Estimates for ideal, clean interfaces

{"compound": "Al6Ge5(10-11) [R-3c] on top of SrZnO2(100) [Pnma]", "method": "surrogate r2SCAN+rVV10", "ideal work of separation (W_sep) [J m⁻²]": 1.19}